Estimated by a model fitted to DFT

Crystal, Space group, Case, Method, Result
monoclinic hafnium oxide, -, (Na_i + O_i) complex, estimated HSE06, binding energy E_b for neutral pair from neutral constituents (energy cost of separating the pair) 3.27 eV
IGZO (InGaZnO4), P2/m, "(Lu_In + Mg_Zn) complex, modeled as an ordered alloy", surrogate HSE06, binding energy E_b for E_F at the CBM (energy cost of separating the pair) 0.02 eV